# Predictions of a model fitted to DFT for known or invented materials

[ML-r2SCAN] VIr/β-Ga2O3(100) interface: interface energy = 1.0 J/m²
[ML-r2SCAN] Cu5In4Si4Ta2W [R3m]: bulk modulus = 120 GPa
[ML-r2SCAN+rVV10] RbKGa2Cl8 [R-3]: hole mass = 11 m_e
[an ML model of the study of adsorption in HSE06 (starting from r2SCAN+rVV10's structures)] ZrTa3As8Pt12Rh4 [P42/mnm], (201) surface: adsorption energy of S by HSE06 = -1.6 eV